Machine-learning estimates, not calculations

* hexagonal boron nitride, In(B)-Mg(B) complex: estimated HSE06 complex binding energy (neutral pair from neutral constituents, positive means attraction) 0.88 eV
* HfO2 (Pca21), interstitial Cr next to interstitial Na: ML-estimated HSE06 complex binding energy (Fermi energy at the conduction band edge, positive means attraction) 0.39 eV
* wurtzite GaN (P63mc), Mn on Ga's site next to Zn on Ga's site: surrogate HSE06 complex binding energy (Mn(Ga)⁺ + Zn(Ga)⁻ → (Mn(Ga)–Zn(Ga))⁰, positive means attraction) 0.67 eV
* antiferrodistortive strontium titanium oxide, Mg(Ti)-Li(i) complex: ML-predicted HSE06 complex binding energy (Mg(Ti)²⁻ + Li(i)⁺ → (Mg(Ti)–Li(i))⁻, positive means attraction) 0.14 eV
* MgO (magnesia) (Fm-3m), Fe(Mg)-H(i) complex: ML-HSE06 complex binding energy (Fe(Mg)²⁺ + H(i)⁺ → (Fe(Mg)–H(i))³⁺, positive means attraction) -0.83 eV
* ZnTe (zinc telluride) (F-43m), Al(Zn)-Nb(Zn) complex: estimated HSE06 complex binding energy (Al(Zn)⁺ + Nb(Zn)⁺ → (Al(Zn)–Nb(Zn))²⁺, positive means attraction) -0.18 eV
* beta-Ga2O3 (C2/m), Sr on Ga's site next to a vacancy of Ga: ML-predicted HSE06 complex binding energy (Fermi energy at mid-gap, positive means attraction) 0.68 eV
* zinc-blende GeSi (F-43m), In(Ge)-Pd(Ge) complex, atomically ordered alloy: surrogate HSE06 complex binding energy (neutral pair from neutral constituents, positive means attraction) 0.54 eV
* diamond cubic silicon, oxygen at an interstitial site complexed with vanadium at an interstitial site: ML-estimated HSE06 complex binding energy (O(i)⁰ + vanadium(i)⁰ → (O(i)–vanadium(i))⁰, positive means attraction) 0.66 eV
* alpha-quartz silicon dioxide, B(Si)-V(Si) complex: ML-estimated HSE06 complex binding energy (Fermi energy at mid-gap, positive means attraction) 0.84 eV
* 4H-silicon carbide (P63mc), Sc(Si)-O(i) complex: ML-estimated HSE06 complex binding energy (Sc(Si)⁰ + O(i)⁺ → (Sc(Si)–O(i))⁺, positive means attraction) 1.5 eV
* alpha-stannous oxide (P4/nmm), P(Sn)-P(Sn) complex: surrogate HSE06 complex binding energy (P(Sn)⁺ + P(Sn)⁺ → (P(Sn)–P(Sn))²⁺, positive means attraction) 0.38 eV
* monoclinic ZrO2 (P21/c), In on Zr's site next to Nb on Zr's site: ML-HSE06 complex binding energy (In(Zr)⁰ + Nb(Zr)⁺ → (In(Zr)–Nb(Zr))⁺, positive means attraction) 0.13 eV
* A-lanthanum(III) oxide, Al(La)-Fe(i) complex: ML-HSE06 complex binding energy (Al(La)⁰ + Fe(i)²⁺ → (Al(La)–Fe(i))²⁺, positive means attraction) 0.81 eV
* InGaZnO4 (IGZO) (P2/m), Zr(In)-V(Zn) complex, atomically ordered alloy: estimated HSE06 complex binding energy (Fermi energy at the conduction band edge, positive means attraction) 0.85 eV
* α-aluminium oxide (R-3c), Si(O)-Mn(i) complex: surrogate HSE06 complex binding energy (Si(O)²⁺ + Mn(i)²⁺ → (Si(O)–Mn(i))⁴⁺, positive means attraction) 0.22 eV